Surrogate-model predictions

hexagonal La2O3 (P-3m1), Si on O's site next to interstitial Ni; surrogate HSE06 hybrid DFT; binding energy (positive if they attract) (Si_O(-2) + Ni_i(0) → Si_O–Ni_i(-2)): 0.99 eV
rhombohedral LiTaO3 (R3c, No. 161), Au_{i} migration, rhombohedral, 1- charge state; ML-estimated HSE06 hybrid DFT; migration barrier: 1.11 eV
alpha-quartz GeO2 (P3121), Cl on O's site next to S on O's site; surrogate HSE06 hybrid DFT; binding energy (positive if they attract) (Cl_O(+1) + S_O(+2) → Cl_O–S_O(+3)): -0.74 eV
2H-WS2 (P63/mmc), Li on W's site next to Nb on W's site; surrogate HSE06 hybrid DFT; binding energy (positive if they attract) (Li_W(-2) + Nb_W(-1) → Li_W–Nb_W(-3)): -0.8 eV
anatase (TiO2), vanadium interstitial next to Cl at the O position; ML-HSE06 hybrid DFT; binding energy (positive if they attract) (Fermi level at the conduction band's bottom): 0.05 eV
Cu2O (Pn-3m), N migration by the interstitial mechanism, cuprite, charge +3; surrogate r2SCAN meta-GGA; migration barrier: 0.98 eV
alpha-quartz SiO2, O self-interstitial next to Ca at the Si position; ML-HSE06 hybrid DFT (remark: shallow levels aren't counted); transition level above valence band (-2/-4): 5.77 eV
hafnon (HfSiO4), C interstitial next to antisite Si on the Hf sublattice; surrogate HSE06 hybrid DFT; binding energy (positive if they attract) (Fermi level at the conduction band's bottom): -1.69 eV
romarchite (SnO), K interstitial next to As at the Sn position; ML-predicted HSE06 hybrid DFT; binding energy (positive if they attract) (between neutral defects): 0.76 eV
zincblende SiGe (F-43m, No. 216), O at the Si position next to B at the Ge position, ordered arrangement of the alloy atoms; ML-predicted HSE06 hybrid DFT; binding energy (positive if they attract) (B_Ge(-1) + O_Si(+1) → B_Ge–O_Si(0)): 0.59 eV
alpha-CaF2, C interstitial next to Sb at the Ca position; ML-HSE06 hybrid DFT; binding energy (positive if they attract) (Sb_Ca(-1) + C_i(-1) → Sb_Ca–C_i(-2)): 0.95 eV
rhombohedral YOF (R-3m, No. 166), interstitial vanadium diffusion, rhombohedral, 2+ charge state; ML-estimated r2SCAN meta-GGA; migration barrier: 1.9 eV
wurtzite GaN (P6_3mc, No. 186), Si at the N position next to As at the Ga position; ML-HSE06 hybrid DFT; binding energy (positive if they attract) (As_Ga(+2) + Si_N(+1) → As_Ga–Si_N(+3)): 0.06 eV
4H-SiC (P6_3mc, No. 186), H interstitial next to Mo at the C position; estimated HSE06 hybrid DFT (remark: shallow levels aren't counted); transition level above valence band (+1/0): 2.13 eV
cubic InP (F-43m, No. 216), Cl interstitial next to the In vacancy; surrogate HSE06 hybrid DFT (remark: shallow levels aren't counted); transition level above valence band (+1/0): 0.19 eV
MgO (Fm-3m), Ge on Mg's site next to Nb on Mg's site; surrogate HSE06 hybrid DFT; binding energy (positive if they attract) (Ge_Mg(+2) + Nb_Mg(+1) → Ge_Mg–Nb_Mg(+3)): -0.55 eV